Surrogate-model predictions

Re replacing an In atom paired with Zn on the In site in ZB InP was studied in ML-HSE06 (remark: shallow levels aren't counted), where its +1/0 thermodynamic level (from VBM) equals 0.88 eV.
One Mn atom in place of a host Ga atom and Lu on the Ga sublattice side by side in wurtzite GaN was studied in ML-predicted HSE06 (remark: shallow levels aren't counted), where its transition level below conduction band (+2/+1) equals 2.81 eV.
Interstitial Na beside Mg on the Hf site in polar orthorhombic HfO2 was studied in surrogate HSE06 (remark: shallow levels aren't counted), where its transition level above valence band (-1/-3) equals 6.03 eV.
Re on the Zn site beside substitutional Mg on the Zn sublattice in zinc-blende ZnSe was studied in ML-predicted HSE06 (remark: shallow levels aren't counted), where its (+2/+1) level measured from the valence band maximum equals 0.39 eV.
The Al_Si-Ga_Si pair in diamond cubic Si (space group Fd-3m) was studied in estimated HSE06 (remark: shallow levels aren't counted), where its ε(0/-1) referenced to the valence band edge equals 0.41 eV.
The Hf_Si-Zn_Si pair in β-Si3N4 was studied in ML-predicted HSE06, where its stabilization energy of the pair in Hf_Si(0) + Zn_Si(-1) → Hf_Si–Zn_Si(-1) equals 0.24 eV.
Within ML-estimated HSE06, substitutional Si on the Ti sublattice beside Si on the Ti site in anatase TiO2 is found to have a binding energy for all-neutral constituents of 0.28 eV.
Within ML-estimated r2SCAN, diffusing Co interstitials in charge state +1 in zinc-blende ZnTe is found to have a migration energy of 0.48 eV.
Within ML-estimated HSE06, Lu substituting for Be in the first coordination shell of the Ti-on-Be substitution in wurtzite BeO is found to have a binding energy evaluated at the valence band's top of -1.22 eV.
A complex of a vacancy left by a missing Al atom and Cu at an interstitial site at nearest-neighbour separation in α-Al2O3 was studied in surrogate HSE06 (remark: shallow levels aren't counted), where its transition level above valence band (+1/0) equals 1.1 eV.
Fe substituting for Si beside B replacing a Si atom in 4H-SiC (space group P63mc) was studied in estimated HSE06, where its binding energy for B_Si(0) + Fe_Si(+1) → B_Si–Fe_Si(+1) equals 0.56 eV.
Within ML-estimated r2SCAN, mobile interstitial Si with charge 0 in HfZrO4 (space group Pc) (ordered ferroelectric) is found to have a migration barrier of 1.14 eV.
Within ML-predicted HSE06, As on O's site next to Re on Zn's site in crystalline InGaZnO4, with Ga and Zn ordered in rows (remark: shallow levels aren't counted) is found to have a transition level below conduction band (+6/+5) of 2.61 eV.
Vacancy-assisted B on Ga sites (with V_Ga) [-1] in GaSb (space group F-43m) (zinc-blende) was studied in surrogate r2SCAN, where its diffusion barrier equals 2.01 eV.
Within ML-predicted HSE06, a nearest-neighbor pair of substitutional Ga on the N sublattice and substitutional Br on the N sublattice in wurtzite AlN is found to have a charge-neutral pair binding energy of 2.64 eV.
Within ML-r2SCAN, mobile interstitial Si carrying total charge 0 in germanium is found to have an energy barrier for diffusion (excluding formation) of 0.51 eV.
Within surrogate HSE06, the Zr_B substitutional defect as a nearest neighbour of C at a site normally held by B in bulk hexagonal BN is found to have a charge-conserving binding energy for C_B(0) + Zr_B(0) → C_B–Zr_B(0) of 1.22 eV.
Within ML-HSE06, Fe on In's site next to Mg on In's site in bixbyite In2O3 is found to have an energy lowering upon pairing, Fe_In(0) + Mg_In(0) → Fe_In–Mg_In(0) of 0.44 eV.
Mg on the W site paired with substitutional S on the Se sublattice in bulk 2H-WSe2 was studied in ML-HSE06, where its binding energy of the complex formed via Mg_W(-1) + S_Se(0) → Mg_W–S_Se(-1) equals 0.4 eV.
Si_i in charge state -2 in rhombohedral LiTaO3 was studied in surrogate r2SCAN, where its long-range migration barrier equals 1.06 eV.